Rb1.6Li0.4O (rubidium lithium oxide)'s room-temperature ML-estimated highest phonon frequency is 372 cm⁻¹.
For the model, Mn2.9Ca0.1O4 (manganese calcium oxide) gets an ML-estimated highest optical phonon frequency of 19.7 THz.